Properties predicted by machine learning for possibly hypothetical materials (not calculations)

HfPaPdGa [#99] was studied in ML-r2SCAN, where its rms Fermi velocity equals 3.31 ×10⁵ m/s.
TiMgIrCu [#216] was studied in ML-r2SCAN, where its daylight through a 10 nm film equals 25.1 %.